Rough figures, taken from calculations and perturbed at random.

Approximate HSE06 predicts the shift in band alignment of In0.25Ga0.75N with respect to GaN for Zn in place of Ga or In at the interface of In0.25Ga0.75N on GaN(0001) (2.85×10¹⁴ per cm²) to be 0.17 eV.
Using approximate r2SCAN, we find that the band offset shift (Si − Si0.75Ge0.25) for C substituting for Ge or Si at the Si/Si0.75Ge0.25(001) interface (0.41×10¹⁴ per cm²) (remark: the alloy is an ordered stand-in) is 0.0 eV.
Going by approximate r2SCAN, the shift in band alignment of Si0.75Ge0.25 with respect to silicon for Sn substituting for Ge or Si at the Si0.75Ge0.25/Si(110) heterointerface (1.19×10¹⁴ per cm²) (remark: the alloy is an ordered stand-in) should be 0.00 eV.
The short answer is that the approximate r2SCAN shift in band alignment of InAs with respect to GaSb for N replacing Sb at the interface between InAs and the GaSb(001) substrate (1.33×10¹⁴ per cm²) is 0.13 eV.
The shift in band alignment of GaAs with respect to germanium obtained with approximate r2SCAN for Pb in place of Ge at the interface of GaAs on Ge(110) (1.46×10¹⁴ per cm²) is 0.01 eV.
The shift in band alignment of Si0.5Ge0.5 with respect to silicon obtained with approximate HSE06 for Pb substituting for Ge or Si at the Si0.5Ge0.5/Si(110) heterointerface (1.19×10¹⁴ per cm²) (remark: the alloy is an ordered stand-in) is 0.00 eV.
Result for Al replacing Ga at the interface between InAs and the GaSb(001) substrate (1.33×10¹⁴ per cm²), approximate r2SCAN level, shift in band alignment of InAs with respect to GaSb: -0.03 eV.
Approximate HSE06 shift in band alignment of In0.25Ga0.75N with respect to GaN for Cl_i at the In0.25Ga0.75N/GaN(0001) heterointerface (2.85×10¹⁴ per cm²): about 1.01 eV.
The approximate r2SCAN functional places the shift in band alignment of In0.5Ga0.5P with respect to GaAs for Fe incorporated on Ga or In sites at the In0.5Ga0.5P/GaAs(001) heterojunction interface (1.56×10¹⁴ per cm²) at about 0.04 eV.
Entry for N in place of Ge or Si at the interface of Si0.75Ge0.25 on Si(110) (1.19×10¹⁴ per cm²) (remark: another sort of site lies lower; the alloy is an ordered stand-in): approximate r2SCAN shift in band alignment of Si0.75Ge0.25 with respect to silicon = about 0.0 eV.
Based on approximate r2SCAN, the band offset shift (Si − Si0.75Ge0.25) for Sn substituting for Ge or Si at the Si/Si0.75Ge0.25(001) interface (1.66×10¹⁴ per cm²) (remark: the alloy is an ordered stand-in) is estimated at 0.01 eV.
Note on Sc incorporated on Ga or In sites at the In0.5Ga0.5As/InP(001) heterojunction interface (0.72×10¹⁴ per cm²): shift in band alignment of In0.5Ga0.5As with respect to InP with approximate r2SCAN is about 0.00 eV.
With the approximate r2SCAN functional, the shift in band alignment of Al0.25Ga0.75As with respect to GaAs for Sb replacing As at the interface between Al0.25Ga0.75As and the GaAs(001) substrate (0.78×10¹⁴ per cm²) works out to 0.0 eV.
With exchange and correlation described by approximate r2SCAN, the shift in the band lineup of Ge with respect to Si for the Ge/Si(111) heterojunction with Pb on an interfacial Ge or Si site (1.95×10¹⁴ per cm²) is -0.04 eV.
